formula, space group, method, remark, result
C2/c Ta2O5(111) on Fm-3m Rb2PtCl6(100), -, ML-r2SCAN+rVV10, this method failed a lab check, separation work 0.35 J/m^2
Zn2VTi3(201) surface, "Cmmm, orthorhombic", ML-RPBE, -, "CH3 adsorption energy using the revised PBE functional of Hammer, Hansen and Nørskov -0.14 eV"